Surrogate-model predictions

crystal  method  remark  work of separation W_sep [J m⁻²]
Fd-3m ZrW2(110) with a C2/m Pt3Si(10-1) overlayer  surrogate r²SCAN+rVV10  -  5.71
Pm-3m Ni3Si(100) with a P-3m1 Ti2O(0001) overlayer  surrogate r²SCAN+rVV10  -  6
R-3 NiTiO3(0001) with a Fm-3m LaMg3(111) overlayer  surrogate r²SCAN+rVV10  this method failed a lab check: work of separation  2.86
F-43m AlAs(100) with a P4/nmm AgLaOS(102) overlayer  surrogate r²SCAN+rVV10  -  1.65
Fm-3m TiN(100) on I4/mcm SrS2(112)  surrogate r²SCAN+rVV10  this method failed a lab check: work of separation  0.99
F-43m InP(110) on P63/mmc WS2(0001)  surrogate r²SCAN+rVV10  -  0.24
P-3m1 PdTe2(0001) on P-421m AgYTe2(101)  surrogate r²SCAN+rVV10  this method failed a lab check: work of separation  0.48
Fm-3m SnF3(100) with a Pm-3m Sc3InN(100) overlayer  surrogate r²SCAN+rVV10  this method failed a lab check: work of separation  3.87
Imma Zn2SnO4(001) [spinel (100)] with an I4/mmm Cs2HgO2(001) overlayer  surrogate r²SCAN+rVV10  -  1.07
P63/mmc Dy(0001) with a P63/mmc Hf3Al3C5(0001) overlayer  surrogate r²SCAN+rVV10  -  3.05
P6/mmm BaAg5(11-21) with an I4/mcm Ta5Si3(101) overlayer  surrogate r²SCAN+rVV10  -  2.65
R-3m SrSn2As2(0001) with a C2/m NbTe2(10-1) overlayer  surrogate r²SCAN+rVV10  -  0.31
P63/mmc Ti3SiC2(0001) with a Cmcm ZrSi2(010) overlayer  surrogate r²SCAN+rVV10  -  5.25
R-3m CaCN2(01-12) with a P4/nmm BiOF(001) overlayer  surrogate r²SCAN+rVV10  -  0.74
P-6m2 WC(10-10) with a C2/m CoGe(001) overlayer  surrogate r²SCAN+rVV10  -  3.79
Pm-3m Sc3InN(111) with a Fm-3m AcH2(111) overlayer  surrogate r²SCAN+rVV10  -  1.69
Fm-3m YN(100) with a Pnma GeS(001) overlayer  surrogate r²SCAN+rVV10  -  0.59
Pm-3m TbMg(110) on R-3m NaInS2(10-14)  surrogate r²SCAN+rVV10  this method failed a lab check: work of separation  1.63
Pnma BiCuS2(001) with a Pnnm CuSe2(001) overlayer  surrogate r²SCAN+rVV10  this method failed a lab check: work of separation  0.63
I4/mcm W2B(101) on P4/mmm TaRu(110)  surrogate r²SCAN+rVV10  -  5.66
C2/m SrBi2O4(100) with a Pm-3m FeNi3(110) overlayer  surrogate r²SCAN+rVV10  this method failed a lab check: work of separation  1.33
C2/m NbSb2(10-1) on P-3m1 Ag2F(10-10)  surrogate r²SCAN+rVV10  -  1.1
Ce(111)/cubic perovskite-structured KMgF3(110)  surrogate r²SCAN+rVV10  this method failed a lab check: a work of adhesion's change between two substrates  0.83
P-43m Cu3TaTe4(100) with a F-43m TiNiSn(100) overlayer  surrogate r²SCAN+rVV10  -  1.84